ML estimates for known or invented materials:

With ML-r²SCAN, we obtain for the YTcB4 (110) surface (space group Pbam) a surface energy of 2.65 J/m2.
With ML-r2SCAN+rVV10, we obtain for C4H3BrN2O (space group P21/c) an effective mass of holes of 4.7 m_e.